Neural-network predictions for possibly hypothetical materials:

Formula; Space group; System; Functional; Remark; Result
C10H9N3O2S2; P-1; -; ML-HSE06; -; estimated band gap 3.17 eV
monoclinic Pb2O3(100) grown on rhombohedral Ni3S2(01-12); -; -; ML-r2SCAN+rVV10; this method failed a lab check; work of separation 1.14 J/m²
Na4ZnP2; R-3m; (0001) face; ML-r2SCAN; -; surface energy 0.26 J/m²
Cr2AsN; Pmmn; -; ML-r2SCAN; -; bulk modulus 143 GPa
C14H14CdCl2Ta2O4; P-1; -; ML-r2SCAN+rVV10; -; hole mass 9.5 m_e
InRh2; I4122; -; ML-r2SCAN+rVV10; -; shear modulus 66 GPa
Ti6Ru5Ga; C2/m; -; ML-r2SCAN; -; shear modulus 101 GPa
LaGa2 contact to BeTe(001); -; -; ML-r2SCAN; -; interface energy -0.36 J/m²
Na5Ac3La2I20; P-1; -; ML-HSE06; -; estimated band gap 3.83 eV
Si3C2S2; P42/nmc; vacancy-mediated C self-diffusion, ion charge: 2, path: the easiest; ML-r2SCAN+rVV10 on a learned potential's paths; -; migration barrier 2.47 eV
Sn3GeTe8; P-1; point defect N_Te, in the growth that favours it most; ML-r2SCAN+rVV10 with HSE06 band edges; further charges may be stable; formation energy with Fermi level in mid gap 3.00 eV
amorphous W59Cu28Al13 oxide; -; -; ML-r2SCAN+rVV10; a learned potential made the glass; Young's modulus 44.2 GPa
Bi(0001) deposited on YF3(010); -; -; ML-r2SCAN+rVV10 with HSE06 band edges; -; electron barrier 3.72 eV
GaAl2C; R-3m; -; ML-r2SCAN; -; shear modulus 59 GPa
Ca2Pt2Ga3Sn; Cm; -; ML-r2SCAN; -; plasma frequency 4.62 eV
cubic HfN(100) contact to cubic GaAs(110), coincidence cell 2; -; -; ML-r2SCAN+rVV10 with HSE06 band edges; this method failed a lab check; electron barrier 1.02 eV
Cu2InGaTe2Se2; C2; point defect Mg_In; ML-HSE06; further charges may be stable; transition level above valence band (0/-1) 0.04 eV
Mg3Rh4Ga; P4/mmm; (102) face; ML-r2SCAN; -; work function 4.16 eV
Mg2Sc2Te5; P-3m1; -; ML-HSE06; -; estimated band gap 1.26 eV
cubic SrCl2(110) grown on cubic Ba2MgWO6(110); -; -; ML-r2SCAN+rVV10; this method failed a lab check; work of separation 0.72 J/m²
R-3m Sr3V2O8(01-12) on F-43m GaAs(110); -; -; ML-r2SCAN+rVV10 with HSE06 band edges; -; valence offset (film less substrate) -3.89 eV
Rb2MgHfS4; Pbcn; Sr on Rb's site; ML-HSE06; further charges may be stable; transition level above valence band (+1/0) 3.16 eV
TaTi4VB8; Immm; (112) face; ML-r2SCAN; -; adsorption energy of NH3 by r2SCAN -1.39 eV
La3In contact to β-Ga2O3(001); -; -; ML-r2SCAN; -; interface energy -4.93 J/m²
amorphous Ti0.6Mg0.4O1.6 on 4H-SiC; -; -; ML-r2SCAN with hybrid band edges; "a learned potential made the glass; this method failed a lab check"; electron barrier -0.22 eV
Np2Sn5N2; I4/mmm; (001) surface; ML-r2SCAN+rVV10; -; work function 4.22 eV
amorphous 60.5Al2O3-31.9MgO-7.6Ta2O5 (mol%); -; -; ML-r2SCAN; a learned potential made the glass; estimated gap with tail states 4.04 eV
RhPt6Ag; P4/mmm; (101) surface; ML-r2SCAN; -; work function 5.02 eV
CuPdSn2; Cmcm; neutral Cu vacancy, Cu-rich; ML-r2SCAN; -; formation energy 0.29 eV
1L MoSSe (S side down)/Pb(100); -; -; ML-r2SCAN+rVV10; -; unrelaxed work of separation 0.42 J/m²
SbTe2IO12; P-1; -; ML-r2SCAN+rVV10; -; estimated band gap 1.71 eV
BiV3O9; C2221; point defect Pd_V; ML-r2SCAN with HSE06 band edges; further charges may be stable; transition level above valence band (0/-1) 2.06 eV